Read every value below as a machine-learned estimate of what the stated method would give, not as a calculation or measurement. Some random noise has been added.

Turning to an extra H atom between lattice sites at the interface that Si(001) forms with EuSi2 (remark: an idealized interface), the ML-predicted r2SCAN bulk-to-interface segregation energy amounts to about -1.53 eV.
Property: stepwise interstitial binding energy; system: the complex formed when Ag at an interstitial site joins the vacancy-dopant cluster Sb3V in Ge (Fd-3m) (remark: all defects neutral); ML-predicted HSE06 value: 2.5 eV.
The ML-predicted HSE06 data give the interstitial-to-cluster binding energy for Ge (Fd-3m) containing a single Ru interstitial attached to a vacancy whose nearest neighbours include two B (remark: all defects neutral) as 4.3 eV.
ML-predicted HSE06 pair dissociation energy (energy needed to split the neutral pair into isolated neutral defects) for a pair of adjacent defects in diamond comprising a single H interstitial and substitutional Zn on the C site: 4.64 eV.
Applied to the first-neighbour pair formed by the H_Se substitutional defect and an extra Zr atom between lattice sites in zinc-blende ZnSe, ML-predicted HSE06 gives the complex binding energy (sum of the two neutral formation energies minus that of the neutral pair) as 2.5 eV.
The ML-predicted r2SCAN+rVV10 functional places the film-substrate work of separation (including relaxation, with the impurity remaining on the surface where it is more stable) for Cu(111) deposited over B at 0.13 monolayer coverage on MoO2(-101) (tugarinovite structure) (remark: this method has passed no lab check, and failed one on pairs that react) at 1.93 J/m2.
At the ML-predicted HSE06 level, the incremental interstitial binding energy for an interstitial Ta atom held at a vacancy whose nearest neighbours include one Sn in germanium (remark: all defects neutral) is about 3.2 eV.
The pair binding energy (neutral charge states, negative if unbound) that ML-predicted HSE06 assigns to interstitial H and an extra Au atom between lattice sites in adjacent positions in the wurtzite AlN lattice is 3.04 eV.
ML-predicted r2SCAN | the Y2Au/Ge(001) interface with an extra W atom between lattice sites (remark: an idealized interface) | segregation energy (best interface site versus semiconductor bulk, negative values favour pile-up) | -2.4 eV
If ML-predicted HSE06 is used for Mo at a site normally held by In and one P atom in place of a host As atom on neighbouring sites in InGaAs2 (P-4m2), the resulting neutral-pair binding energy (positive when the pair is more stable than its separate neutral parts) is about 0.37 eV.
The ML-predicted r2SCAN result for the interfacial work of separation (both surfaces relaxed, impurity retained by the one that binds it more strongly) of TiN(001) deposited over a sheet density of 8.8e14 B atoms per cm² on TaN-ended ε-Fe2N-type Ta2N(-12-11) (remark: not checked against measurements) is 1.9 J/m2.
The ML-predicted r2SCAN number for the segregation energy per atom (most stable interface position minus a position inside the semiconductor) of one Li atom in an interstitial position at the buried interface of Nb3Ge-covered Si(111) (remark: an idealized interface) is about -1.0 eV.
